Estimates, from a fitted model

# ML-estimated band-gap energy [electron-volts]; ML-estimated bulk modulus [GPa]
BrHfO: 1.6, 43
CsK2CoO1.7F0.3: 1.5, 30
Sr10Si16(La2O17)3: 7.0, 100
K$_{0.7}$Ag$_{0.3}$In$_{5}$Se$_{8}$: 1.6, 30
Rb$_{0.27}$Cs$_{0.73}$GeBiS$_{4}$ [P2$_{1}$/c]: 2.0, 19
Zn2TeZrO7 [P21]: 3.8, 150
NbTaTl$_{4}$S$_{11}$: 1.7, 23
Fe0.01C2Ni0.99N2: 2.1, 33